Surrogate-model predictions

According to estimated r2SCAN+rVV10, Pnnm CaBr2(100) on I41/a SrAu2O4(112) has a work per unit area to separate the interface into two free surfaces of 1.1 J/m^2.
According to estimated r2SCAN+rVV10, V6Si5(010)/samarium(0001) has a work per unit area to separate the interface into two free surfaces of 3.2 J/m^2.
At the estimated r2SCAN+rVV10 level, Ti2AlN(0001)/ScPd3(111) shows a work per unit area to separate the interface into two free surfaces of 4.2 J/m^2.
According to estimated r2SCAN+rVV10, P-3m1 Ti2O(01-11) on Im-3m Fe(100) has a work per unit area to separate the interface into two free surfaces of 4.3 J/m^2.
According to estimated r2SCAN+rVV10, lithium phosphide (10-10)/barium fluoride (111) has a work per unit area to separate the interface into two free surfaces of 0.8 J/m^2.
At the estimated r2SCAN+rVV10 level, silver thiophosphate (100)/gold(I) bromide (001) shows a work per unit area to separate the interface into two free surfaces of 0.2 J/m^2.
According to estimated r2SCAN+rVV10, the indium oxide (11−20) (corundum structure)/indium(101) interface (remark: this method failed a lab check: a work of adhesion's change between two substrates) has a reversible work per unit area to separate the interface into two free surfaces of 1 J/m^2.
At the estimated r2SCAN+rVV10 level, Fe(110) on TaN-ended Ta2N(11−21) (ε-Fe2N structure) (remark: this method has passed no lab check, and failed one on pairs that react) shows a reversible work per unit area to separate the interface into two free surfaces of 4.2 J/m^2.
At the estimated r2SCAN+rVV10 level, titanium diselenide (0001)/niobium-germanium(100) shows a work per unit area to separate the interface into two free surfaces of 2.1 J/m^2.
At the estimated r2SCAN+rVV10 level, P63/m Ca5P3O12F(0001) on I4/mcm CsN3(110) shows a work per unit area to separate the interface into two free surfaces of 0.4 J/m^2.
At the estimated r2SCAN+rVV10 level, P41212 Ti5Si4(101) on I222 Ag2BaSnS4(001) (remark: this method failed a lab check: work of separation) shows a work per unit area to separate the interface into two free surfaces of 2.3 J/m^2.
According to estimated r2SCAN+rVV10, V3Sb(100)/rubidium hexachloroplatinate (100) (remark: this method failed a lab check: work of separation) has a work per unit area to separate the interface into two free surfaces of 1.4 J/m^2.